Approximate values: calculated results with some random noise added.

For N migration by the vacancy mechanism in SiC (F-43m, 3C, on C's site, paired with a vacancy of C, charge +2, unpaired electrons: 1), the top of the highest hop in which the guest moves at the approximate HSE06 level of theory is 4.8 eV.
With exchange and correlation described by approximate r2SCAN, the activation energy of diffusion for Ag-vacancy-assisted migration of Ag-site Au in fcc Ag is 1.42 eV.
If you need the shift of the electron barrier for wide model 3 of the a-Ti<sub>0.50</sub>Si<sub>0.50</sub>/Si interface with Al_Si in plane 4 (site 3, 4 Si in the first shell), approximate r2SCAN (VASP, relaxed, k points: 3) gives about 0.18 eV.
[approximate r2SCAN (VASP, relaxed, spin orbit: False)] The segregation energy from the bulk for In_Si at the a-Hf<sub>0.50</sub>Si<sub>0.50</sub>/Si contact (sample 3, plane 2, site 1, neighbours: 1 Hf, 4 Si) is about -1.5 eV.
For the work of separation of P213 PtAl(100) on Fm-3m CaO(100) (remark: this method failed a lab check: work of separation), approximate r2SCAN+rVV10 yields 2.0 J/m².
Property: migration barrier (in all three dimensions); system: O migration by the interstitial mechanism in BAs (F-43m, zinc-blende, charge 0); approximate r2SCAN value: about 2.6 eV.
For the interface of Ge on Si0.25Ge0.75(001) (remark: the alloy is an ordered stand-in), the approximate HSE06 valence band offset (Ge less Si0.25Ge0.75) is about 0.34 eV.
The segregation energy (from the interior of Ge) for Cu as an interstitial at the interface of Ge on Si(001) (1.69×10¹⁴ per cm²) (remark: another sort of site lies lower), according to approximate HSE06, is -0.4 eV.
Using approximate r2SCAN with HSE06 band edges, we find that the electron barrier for ZrB<sub>2</sub> on a β-Ga<sub>2</sub>O<sub>3</sub>(-201) substrate (remark: this method failed its lab check) is about -0.08 eV.
